Properties predicted by machine learning for possibly hypothetical materials (not simulated directly).

Task: estimate the ML-r2SCAN+U result for Ga₁₂Ni₄O₃F₄₃ (P2₁2₁2₁).
Answer: single-crystal elastic constant C13 45 GPa